Estimates, from a fitted model

# ML-estimated band-gap energy [eV]; ML-estimated volume per atom [Å³]; ML-estimated bulk modulus [gigapascals]; ML-estimated Debye temperature [K]; ML-estimated highest optical mode frequency [cm⁻¹]
Ga2Te0.06O2.94 [C2/m, monoclinic]: 4.44 10.73 181 540 774
CsAuCl4 [C2/c, monoclinic]: 2.44 31.0 11.8 110 375
Cd3Ag0.8Li0.2PS6: 2.61 22.4 45.5 224 568
Tl4PbBr6: 2.81 33.2 18.3 109 106
Be3Bi2: 0.22 18.75 60 233 510
BaGe0.99Pd0.01F6: 6.26 13.77 52 305 644
BiI0.58Br0.42: 0.14 36.6 19.4 105 138
NaLiSi2O5: 7.34 11.92 60 577 1143